Machine-learning estimates, not calculations

## tetragonal TiH2(101) covered by L12 HfIr3(100)
ML-estimated r²SCAN+rVV10 results
ideal work of separation (W_sep): 4.42 J m-2

## zircon-type NbBO4(100) covered by hexagonal Ta3AlC2(0001)
ML-estimated r²SCAN+rVV10 results
remark: this method failed a lab check: work of separation
ideal work of separation (W_sep): 2.63 J m-2

## cubic LiCl(100) covered by orthorhombic NiSi(001)
ML-estimated r²SCAN+rVV10 results
remark: this method failed a lab check: work of separation
ideal work of separation (W_sep): 0.36 J m-2

## YB2(10−11) with a Mg(0001) overlayer
ML-estimated r²SCAN+rVV10 results
remark: this method has passed no lab check, and failed one on pairs that react
separation work: 1.64 J m-2

## Pm-3m ScPt3(111) on Cm ScAl3N4(010) [wurtzite (11-20)]
ML-estimated r²SCAN+rVV10 results
remark: this method failed a lab check: work of separation
ideal work of separation (W_sep): 2.3 J m-2

## cubic Cs2TeCl6(110) covered by cubic AcH2(111)
ML-estimated r²SCAN+rVV10 results
remark: this method failed a lab check: work of separation
ideal work of separation (W_sep): 2.06 J m-2

## cubic SiC2N4(100) covered by rhombohedral HgIn(11-20)
ML-estimated r²SCAN+rVV10 results
remark: this method failed a lab check: work of separation
ideal work of separation (W_sep): 1.15 J m-2

## cubic TaN(100) covered by hexagonal PtSn(10-11)
ML-estimated r²SCAN+rVV10 results
ideal work of separation (W_sep): 2.12 J m-2

## cubic PbS(100) covered by bcc W(100)
ML-estimated r²SCAN+rVV10 results
remark: this method failed a lab check: work of separation
ideal work of separation (W_sep): 2.7 J m-2

## B-terminated MoB2(0001) with a CuZn(110) overlayer
ML-estimated r²SCAN+rVV10 results
remark: this method has passed no lab check, and failed one on pairs that react
separation work: 2.86 J m-2

## cubic NaF(100) covered by ε-Cu15Si4(100)
ML-estimated r²SCAN+rVV10 results
remark: this method failed a lab check: work of separation
ideal work of separation (W_sep): 0.5 J m-2

## cubic CsCl(110) covered by fcc Au(111)
ML-estimated r²SCAN+rVV10 results
remark: this method failed a lab check: work of separation
ideal work of separation (W_sep): 0.44 J m-2

## cubic BaS(100) covered by L12 Ni3Si(100)
ML-estimated r²SCAN+rVV10 results
remark: this method failed a lab check: work of separation
ideal work of separation (W_sep): 1.54 J m-2

## trigonal CuScS2(11-20) covered by cubic RuAl(110)
ML-estimated r²SCAN+rVV10 results
remark: this method failed a lab check: work of separation
ideal work of separation (W_sep): 2.08 J m-2

## cubic K2Se(111) covered by rhombohedral Bi(0001)
ML-estimated r²SCAN+rVV10 results
remark: this method failed a lab check: work of separation
ideal work of separation (W_sep): 0.24 J m-2

## C2/m NbTe2(10-1) on P63mc Ru7B3(10-10)
ML-estimated r²SCAN+rVV10 results
ideal work of separation (W_sep): 2.18 J m-2

## MoB(110) with a TiAl(101) overlayer
ML-estimated r²SCAN+rVV10 results
remark: this method has passed no lab check, and failed one on pairs that react
separation work: 3.72 J m-2

## P-3m1 PtTe2(0001) on Pm-3n V3Sb(100)
ML-estimated r²SCAN+rVV10 results
ideal work of separation (W_sep): 2.05 J m-2

## orthorhombic Ir2Si(001) covered by tetragonal FePt(100)
ML-estimated r²SCAN+rVV10 results
ideal work of separation (W_sep): 4.01 J m-2

## fcc Au(111) covered by cubic VN(100)
ML-estimated r²SCAN+rVV10 results
ideal work of separation (W_sep): 1.31 J m-2

## spinel ZnCr2O4(100) covered by cubic Ir(110)
ML-estimated r²SCAN+rVV10 results
remark: this method failed a lab check: work of separation
ideal work of separation (W_sep): 2.28 J m-2

## cubic ZrIr3(111) covered by rhombohedral Bi4Se3(0001)
ML-estimated r²SCAN+rVV10 results
ideal work of separation (W_sep): 2.18 J m-2

## rhombohedral GaF3(11-20) covered by cubic MgS(100)
ML-estimated r²SCAN+rVV10 results
ideal work of separation (W_sep): 0.68 J m-2

## cubic TaN(100) covered by cubic NbC(100)
ML-estimated r²SCAN+rVV10 results
ideal work of separation (W_sep): 3.5 J m-2

## rutile-structured SiO2(100) with a CoAl(110) overlayer
ML-estimated r²SCAN+rVV10 results
remark: this method failed a lab check: a work of adhesion's change between two substrates
separation work: 0.44 J m-2

## monoclinic NbAs2(10-1) covered by cubic V3Sb(100)
ML-estimated r²SCAN+rVV10 results
ideal work of separation (W_sep): 2.71 J m-2

## tetragonal Ba3TiS5(001) covered by tetragonal Sr2Nb5O9(001)
ML-estimated r²SCAN+rVV10 results
remark: this method failed a lab check: work of separation
ideal work of separation (W_sep): 0.87 J m-2

## rhombohedral CsGeI3(11-20) covered by tetragonal Cu2HgSiTe4(110)
ML-estimated r²SCAN+rVV10 results
ideal work of separation (W_sep): 0.3 J m-2

## Pm-3m ThTe(111) on P4/mmm TiAl(110)
ML-estimated r²SCAN+rVV10 results
ideal work of separation (W_sep): 2.04 J m-2

## fcc Co(100) covered by hexagonal Hf(0001)
ML-estimated r²SCAN+rVV10 results
ideal work of separation (W_sep): 4.77 J m-2

## half-Heusler ZrCoBi(110) covered by orthorhombic YF3(010)
ML-estimated r²SCAN+rVV10 results
ideal work of separation (W_sep): 0.7 J m-2

## hexagonal Na3As(0001) covered by delafossite PtCoO2(0001)
ML-estimated r²SCAN+rVV10 results
remark: this method failed a lab check: work of separation
ideal work of separation (W_sep): 2.75 J m-2